Estimates, from a fitted model

For each compound: ML-estimated phonon thermal conductivity [W/(m K)]; ML-estimated volume per atom [Å³/atom]; ML-estimated bulk modulus B [GPa]
Cu₂CS₃ | 2.32 17.2 59
La3Li2 | 1.80 32 24
Mn₀.₅₇Co₀.₄₃B | 27.2 8.3 240
RuGe0.18Sb2Te0.82 | 1.31 24 80
Ge0.91Fe0.09Te | 1.50 26 39
In2Cu2Ni2S7 | 4.07 18.3 80
La5Mn3Al2 | 2.26 26 43
BaLi₂Se₂ | 2.88 24 38
Ba₂SnP₂ | 1.43 31 40
CuIn₀.₁Al₀.₉Te₂ | 4.76 27 52
RuFe₄P₁₂ (Im3̄) | 23.4 13.5 160
FTeV₂ (C2/m) | 8.2 16.7 72
Mg0.95Sr0.05Te | 4.42 33 38
Eu3Bi2P5O20 | 2.50 12.8 100
Tl2GeS4 | 0.77 26 21
YbNi₂Na₂ | 3.12 23 31
Fe₉O₁₈PdTa₃ | 4.54 11.1 160
Be₂EuBi₂ | 6.4 24 45
Co₂SbTe₂ | 3.58 20 72
MgK(NiAs)₂ | 3.77 20 49
YbMg₂Pb₂ | 2.35 28 39
Ca5Si12Rh19 (P-62m) | 8.1 15.2 170
Cu₀.₀₁Bi₂Te₂.₅₅Se₀.₄₅ | 0.81 33 37
Dy₁.₉₂Yb₀.₀₈Ti₂O₇ | 1.94 11.8 210
Zn₀.₉₇Hg₀.₀₃Cu₂GeTe₄ | 2.75 27 54
Cu₀.₉₃Cd₂.₁₅In₀.₉₃Se₃.₆Te₀.₄ | 2.61 27 49
BeTl₂SiSe₄ | 0.56 25 31
KCdBi | 1.02 35 22
Rb₂In₂S₃ | 0.96 30 25
Ca₃Ga₄Si₂ | 3.48 22 55
Nb₀.₆Mn₀.₂CoSb | 3.55 17.6 140
AlSnTe₃ | 1.04 32 29